Ce8Zr in P-62m
functional: ML-r2SCAN meta-GGA
estimated band gap: 0.00 eV

BaNiSe$_{2}$O$_{6}$ in No. 15
functional: ML-r²SCAN+U
valence-band hole effective mass: 8.2 mₑ

Nb$_{2}$HfC$_{3}$ in No. 164
functional: ML-r2SCAN meta-GGA
Drude plasma frequency: 5.59 eV

barium metaniobate in No. 55, (010) slab
functional: ML-r²SCAN+rVV10
surface energy: 0.92 J/m^2

GaIr$_{4}$Ta$_{2}$Si in No. 123
functional: ML-r²SCAN+rVV10
estimated band gap: 0.00 eV

TaP(001) (I4$_{1}$md)/Sc$_{2}$S$_{3}$(111) (Fddd) interface
functional: ML-r²SCAN+rVV10 with HSE06 band edges
remark: this method failed a lab check
Schottky barrier height for electrons: 0.24 eV

monolayer arsenene on ZrTe2
functional: ML-r²SCAN+rVV10
energy per unit area to separate the interface into unrelaxed slabs: 0.24 J/m^2

C$_{9}$H$_{8}$INO$_{2}$S in No. 2
functional: ML-HSE06 hybrid DFT
estimated band gap: 3.91 eV

WIr3 on Ge(111)
functional: ML-r2SCAN meta-GGA
specific interfacial energy: 1.09 J/m^2

Fm-3m Ag(100) on P63/mmc K3As(10-10), fit 2
functional: ML-r²SCAN+rVV10
remark: this method failed a lab check
W$_{sep}$: 0.60 J/m^2

Ti$_{3}$Ga/ZnO(10-10) interface
functional: ML-r²SCAN with HSE06 band edges
remark: this method failed a lab check
Schottky barrier height for electrons: -0.30 eV

TaY$_{4}$RbO$_{9}$ in No. 11, C$_{\mathrm{O}}$
functional: ML-r²SCAN with HSE06 band edges
remark: further charges may be stable
acceptor ionization energy (0/-1): 2.86 eV

platinum in No. 225, Bi as a dilute alloying solute
functional: ML-r2SCAN meta-GGA
heat of solution ΔH$_{sol}$ from the pure element: 0.38 eV

OsAgZn$_{12}$Al$_{6}$ in No. 25
functional: ML-r²SCAN, from the Fermi surface
average unscreened plasma frequency: 4.52 eV

C$_{28}$H$_{46}$Li$_{2}$N$_{4}$ in No. 2
functional: ML-r²SCAN and r²SCAN+rVV10
ε(0): 3.64

magnesium boron nitride in No. 123, H$_{\mathrm{i}}$, growth conditions most conducive to defect formation
functional: ML-r²SCAN with HSE06 band edges
remark: further charges may be stable
ΔH$_{f}$ (E$_{F}$ = E$_{VBM}$ + E$_{g}$/2): 0.29 eV